Surrogate-model predictions

Calculations on the Li-Li pair (Li_i–Li_Zn) in cubic ZnSe with ML-HSE06 yield a binding energy (positive if they attract) (Fermi level at mid-gap) of 0.61 eV.
With ML-estimated HSE06, we obtain for N on O's site next to interstitial Na in beta-Ga2O3 (C2/m) (remark: shallow levels aren't counted) a transition level above valence band (+1/0) of 1.92 eV.